Machine-learning estimates for real and hypothetical materials (not calculations)

Calculations on TbCd4AgPoTe5 [I-42m] with ML-HSE06 hybrid DFT (remark: 4f levels left out) yield a predicted band gap of 1.43 eV.